Estimates, from a fitted model

Table. ML-estimated highest phonon frequency [wavenumbers].
Bi1 S1 [P2_1/c] = 250
Zn0.58Mn0.42Se = 230
Ba3Mg3As3P = 290
Cr1 La1 Se6 W1 = 300
Hf3Al = 260
Ca1 O2 [R-3m] = 880
SrC5H5N3IO2 = 3100
Al1 Na6 Sb3 = 320
Ga1.4Sb0.6Se0.3 = 250
Cd1 Rh2 Se4 = 260
C2 Ca1 Fe2 O8 = 1500
P2 Rb2 Rh1 [P2_1/c] = 520
B1 Ga1 Yb3 = 330
O9 Ta2 Zn4 = 810
TlP [Fm-3m] = 270
Al4 O9 Pr2 = 860
Br3 C2 Sm4 = 510
SrCr3Te8 = 220
Rb2NaSc0.97Ti0.03F6 = 510
Bi2 O5 Pb2 [P2_1/c] = 570
CrAlN2 = 720
Ni3 O6 Se1 [R3] = 750
Cu1 Fe2 I2 O2 = 610
Mg0.046Ge0.954 = 320
Zn0.982Cr0.8024S1.2036Al0.004O4 = 1000
Ba1 Cu1 N2 = 1100
Ba1 Ga3 H12 Rb1 = 1900
Br5 Fe2 Rb1 = 250
LaCu0.75Ag0.25Sb2 = 170
Ir0.67In0.1Se1.9 = 270
O3 Sm1 Yb1 = 610
Rb2IrI6 = 180